monoclinic TlSbP$_{2}$Se$_{6}$ (P2$_{1}$) by an ML model of a calculation of effective masses (r2SCAN on HSE06's structure, without spin-orbit coupling) => mean hole mass 1.46 mₑ
orthorhombic CsSnBi (Pnma) by ML-r2SCAN => hole mass 1.18 m_e
monoclinic C$_{7}$H$_{4}$CoO$_{2}$S (C2/c) by ML-r2SCAN+rVV10 => hole mass 10.0 m_e
monoclinic ordered Rb$_{0.5}$K$_{0.5}$O$_{2}$ (C2/m) by ML-r2SCAN => hole mass 5.0 m_e
Dy3AgSnS7 (P63, hexagonal) by ML-r2SCAN => hole mass 1.22 m_e
Ag2ZnSnSeS3 (Cm) by ML-r2SCAN => hole mass 0.71 m_e
NdPaO4 (I41/amd) by ML-r2SCAN+U => hole mass 1.57 m_e
ZnNiPt3O8 (R-3m) by ML-r2SCAN+U => hole mass 3.4 m_e
trigonal RaSiV$_{2}$O$_{8}$ (P$\bar{3}$) by ML-r2SCAN => hole mass 2.84 m_e
monoclinic Li$_{2}$LaBiSe$_{4}$ (P2/m) by ML-r2SCAN+rVV10 => hole mass 0.65 m_e
tetragonal Na$_{2}$CdPbS$_{4}$ (I$\bar{4}$) by ML-r2SCAN+rVV10 => hole mass 1.40 m_e
rhombohedral CsNdTe$_{2}$ (R$\bar{3}$m) by ML-r2SCAN+rVV10 => hole mass 0.57 m_e